Estimated by a model fitted to DFT

At the surrogate r2SCAN+rVV10 level, a TiC(100)/Zr₃AlN(021) stack shows a work of interfacial separation of 3.39 J/m2.

At the surrogate r2SCAN+rVV10 level, a TaC(100)/Cd(10-11) stack shows a work of interfacial separation of 1.2 J/m2.